Estimates from a network trained on simulations for materials that may not exist (not simulated directly)

| Formula | Space group | Method | Shear modulus of elasticity [GPa] |
|---|---|---|---|
| Ba$_2$CuMgMo$_2$F$_{14}$ | C2/c | ML-r2SCAN+U | 25.7 |
| La2IrCuSn4 | Amm2 | ML-r2SCAN | 34.9 |
| NaRhP$_2$O$_7$ | P2$_1$ | ML-r2SCAN | 53 |
| ErB3O6 | R3 | ML-r2SCAN | 110 |